# A fitted model's guesses for possibly hypothetical materials

Ag3Bi4Te11Se(10-11) slab (R3m, no. 160) by ML-r2SCAN+rVV10 -> γ_surf 0.36 J/m2
Rh5As2 (Cmcm), (041) surface by ML-r2SCAN+rVV10 -> γ_surf 1.89 J/m2
Pr6AlZn5SiRh4(1 0 0) slab (P1, no. 1) by ML-DFT-r2SCAN -> γ_surf 1.11 J/m2
Ag5TeSe2(1 1 2) slab (I4/mmm, no. 139) by ML-r2SCAN+rVV10 -> γ_surf 0.42 J/m2
ZnNb2Ga4(1 0 1) slab (I4/mmm, no. 139) by ML-DFT-r2SCAN -> γ_surf 1.57 J/m2
LuAgSe2(0 1 1) slab (P212121, no. 19) by ML-r2SCAN+rVV10 -> γ_surf 0.65 J/m2
PNbB4(1 1 1) slab (Pmma, no. 51) by ML-DFT-r2SCAN -> γ_surf 2.05 J/m2
VCr2Ni9(2 1 1) slab (P4/mmm, no. 123) by ML-DFT-r2SCAN -> γ_surf 2.48 J/m2
Zn2Ti2Co15(11-23) slab (R-3m, no. 166) by ML-DFT-r2SCAN -> γ_surf 2.34 J/m2
C32H26N2(1 1 2) slab (P-4m2, no. 115) by ML-r2SCAN+rVV10 -> γ_surf 0.11 J/m2
Cs3ZnBr5 (I4/mcm), (111) surface by ML-r2SCAN+U+rVV10 -> γ_surf 0.26 J/m2
Ba2SnIrO6(1 1 1) slab (Fm-3m, no. 225) by ML-r2SCAN+rVV10 -> γ_surf 1.53 J/m2
C6H5FN2O4(1 1 0) slab (Pc, no. 7) by ML-DFT-r2SCAN -> γ_surf 0.12 J/m2
KCN (Pmmn), (010) surface by ML-DFT-r2SCAN -> γ_surf 0.15 J/m2
TiZnPd4(1 1 0) slab (F-43m, no. 216) by ML-DFT-r2SCAN -> γ_surf 1.52 J/m2
SnAu2(0 0 1) slab (I4/mmm, no. 139) by ML-DFT-r2SCAN -> γ_surf 0.58 J/m2